ML estimates for real and hypothetical materials (not simulated directly)

ML-DFT-r2SCAN run on tetragonal Si4Ca5W in P4/mmm, No. 123 finished: heat of formation = -0.26 eV/atom
ML-DFT-r2SCAN run on trigonal ordered Ba0.5Ca0.5Pd2 in P-3m1, No. 164 finished: predicted VBM–CBM gap = 0.00 eV
ML-r²SCAN+rVV10 with HSE06 band edges run on Pb (111) bonded to ScN (001) (rock salt type) finished: electron barrier height = -0.18 eV
ML-r²SCAN+rVV10 run on monoclinic K2MgI4 in C2/m, No. 12 finished: heat of formation = -1.45 eV/atom
ML-r²SCAN with HSE06 band edges run on VH2/O-terminated diamond (110) Schottky contact (remark: this method failed a lab check) finished: electron barrier height = 3.44 eV
ML-DFT-HSE06 run on monoclinic Tl2InSbTe4 in C2/c, No. 15 finished: predicted VBM–CBM gap = 0.51 eV
ML-DFT-r2SCAN run on monoclinic CaAs3 in C2/m, No. 12 (remark: without LO-TO splitting) finished: highest Γ-point phonon frequency = 266 cm-1
ML-r²SCAN+rVV10 run on rhombohedral Ca2Y6HfBi4Sb3 in R3m, No. 160 finished: heat of formation = -1.07 eV/atom